Estimates, from a fitted model

# ML-estimated elastic constant c44 [GPa]; ML-estimated volume per atom [Å³]; ML-estimated shear modulus [gigapascals]
TiC0.8736Si0.0364 | 170 10.84 183
Sr5Sb3F | 25 31.5 25.5
LaTi0.95Nb0.05O3 | 76 12.41 64
Cu0.97Au0.03 | 75 11.94 48.8
Zn0.7326Cu0.0074Fe0.18Mg0.08Al1.99O4 | 140 9.56 102
Fe0.45Ni0.55 | 120 11.49 74
Co0.75Tl0.25Sb | 55 19.89 52
Ta2SrBrF11 | 11 17.06 13.3